Estimates, from a fitted model

Columns: ML-estimated refractive index n; ML-estimated bulk modulus [gigapascals]; ML-estimated fundamental gap [eV]
Ca2Zn3Sb2Te2O6 = 2.5 56 2.0
Nd4N2O3 = 2.4 121 1.8
BaCl2(K2O)6 = 1.6 26.3 3.0
Li2Mg2Mo3O12 = 1.8 54 4.2
Sr3Co2H12O12 = 1.7 51 3.0
NaGdV2CO7F2 = 1.8 86 2.7
Cl3NaZn = 1.6 18.0 5.8
CsHgCl3(H2O)2 = 1.6 14.1 4.1